Mn at infinite dilution in body-centered tetragonal In was studied in ML-r²SCAN, where its ΔH_sol (elemental solute reference) equals 0.4 eV.